In place of calculations or measurements, all entries below give a machine-learned model's estimate of what the named method would yield. Some random noise has been added.

The entry for a defect pair in monolayer MoSe2 with an extra Cr atom on the monolayer next to Ag on the Mo sublattice records the estimated HSE06 defect binding energy (pair and separate parts all uncharged, positive means bound) as 2.79 eV.
We consider a single Al interstitial at the CaGe (CrB type)/Ge(001) interface (remark: an idealized interface), for which the estimated r2SCAN interfacial segregation energy is about -1.13 eV.
In this work, the bulk-to-interface segregation energy for the F_i defect sitting between the Sr (fcc) film and the SiGe(001) surface (remark: an idealized interface) at the estimated r2SCAN level is -3.85 eV.
In this work, the relaxed interfacial work of separation for the Ru(0001)/fluorite-type CaF2(111) boundary decorated with S at an areal density of 10.1 nm^-2 (remark: not checked against measurements) at the estimated r2SCAN level is 0.01 J/m2.
For substitutional Ga at the interface of Si(001) with an overlayer of LaZn4 (remark: an idealized interface), we find the estimated r2SCAN segregation energy to be about -1.1 eV.
For interstitial Ru located at the Si3Ge(001)/amorphous Sc2O3 boundary (remark: an idealized interface; a learned potential made the glass), estimated r2SCAN gives the bulk-to-interface transfer energy (dopant energy at the best interface site minus that in the semiconductor) as -1.03 eV.
With exchange and correlation described by estimated HSE06, the pair binding strength (energy by which the neutral pair lies below its separate neutral constituents) for Ga2O3 (C2/m) with the H-on-O substitution sitting right next to an interstitial Fe atom is 1.5 eV.
The overall cluster binding energy (all species neutral, positive when more stable than the fully separated parts) obtained with estimated HSE06 for a cluster of three P and one Te substituted next to a vacancy in Ge is 6.7 eV.
This section concerns the Rh(001)/La2SiO5(-101) (X1 oxyorthosilicate structure) junction incorporating S at 9.0 atoms per nm² (remark: not checked against measurements), whose work of adhesion (energy per area to part the interface into relaxed surfaces, leaving the impurity where the energy is lower) in estimated r2SCAN is 0.1 J/m2.
The table lists the estimated HSE06 pair binding strength (energy by which the neutral pair lies below its separate neutral constituents) for a single Nb atom replacing Ge directly beside an extra F atom between lattice sites in SiGe, ordered as zinc blende (the real alloy is random) as 1.7 eV.
The pair dissociation energy (energy needed to split the neutral pair into isolated neutral defects) for an interstitial Ni atom captured by a vacant O site in Cu2O (Pn-3m), according to estimated HSE06, is 1.1 eV.
For the Nb_i defect immediately neighbouring the S interstitial in SiGe, ordered as zinc blende (the real alloy is random), the neutral-pair binding energy (positive when the pair is more stable than its separate neutral parts) expected from estimated HSE06 is 0.5 eV.
For Sc at an interstitial site where Y2In (relaxed from COD 1539401) meets SiGe(001) (remark: an idealized interface), the estimated r2SCAN interfacial segregation energy is -3.6 eV.
Method: estimated r2SCAN+rVV10; property: relaxed film-substrate work of separation; structure: the Rh(001)/HfO2(-111) (baddeleyite structure) interface after the addition of a sheet density of 3.4e14 B atoms per cm² (remark: this method failed a lab check: a work of adhesion's change between two substrates); value: 1.47 J/m2.
